CoVO3 (R-3c), (10-11) surface by ML-DFT-r2SCAN → electron work function 4.93 eV
SrPrHf12Ge5 (Cmcm), (101) surface by ML-DFT-r2SCAN → electron work function 3.59 eV
Ru2USi (102) (#123) by ML-DFT-r2SCAN → electron work function 3.65 eV
Y7Gd4Ge6 (C2/m), (001) surface by ML-DFT-r2SCAN → electron work function 2.93 eV
InRu (Cmcm), (131) surface by ML-DFT-r2SCAN → electron work function 4.39 eV
CoTiSe4 (P2/m), (11-3) surface by ML-r²SCAN+rVV10 → electron work function 5.70 eV
ZrPd3 (I4/mmm), (101) surface by ML-DFT-r2SCAN → electron work function 4.38 eV
AuPtAl (101) (#62) by ML-DFT-r2SCAN → electron work function 4.88 eV